Estimates for ideal, clean interfaces

surrogate r2SCAN+rVV10 gives Zr(10-10) (P6_3/mmc) covered by Pd5B2(100) (C2/c) a work of separation of 4.6 J/m².
surrogate r2SCAN+rVV10 gives BaMoO3(100) (Pm-3m) covered by AuSn(10-11) (P6_3/mmc) a work of separation of 1.2 J/m².
surrogate r2SCAN+rVV10 predicts that Fm-3m Co2FeSi(111) on P-3m1 ZrSe2(0001) (remark: this method failed a lab check: work of separation) has a work of separation of 2 J/m².
surrogate r2SCAN+rVV10 predicts that Cmcm Nb2B3(111) on Fm-3m Al(110) has a work of separation of 2.8 J/m².
surrogate r2SCAN+rVV10 predicts that Os(0001) (P6_3/mmc) covered by Pd5B2(100) (C2/c) has a work of separation of 4.2 J/m².
surrogate r2SCAN+rVV10 predicts that Pm-3m SrMg(110) on P3121 B2O3(01-11) (remark: this method failed a lab check: work of separation) has a work of separation of 0.7 J/m².
surrogate r2SCAN+rVV10 predicts that Cmcm Hf3AlN(010) on Pmmn Ag3Sn(001) has a work of separation of 3.1 J/m².
surrogate r2SCAN+rVV10 gives CoPt(101) (P4/mmm) covered by Cu2GeTe3(010) (Imm2) a work of separation of 1.6 J/m².
surrogate r2SCAN+rVV10 predicts that TiW(100) (Fd-3m) [bcc (100)] covered by CuSe2(101) (Pnnm) has a work of separation of 4.6 J/m².
surrogate r2SCAN+rVV10 gives F-43m ScNiBi(110) on P4/nmm BaHI(001) a work of separation of 0.3 J/m².
surrogate r2SCAN+rVV10 predicts that P-3m1 CaO2H2(0001) on Fm-3m K2PtCl6(111) has a work of separation of 0.4 J/m².
surrogate r2SCAN+rVV10 gives Pnnm PtGe2(101) on I41/amd HfSiO4(100) (remark: this method failed a lab check: work of separation) a work of separation of 0.8 J/m².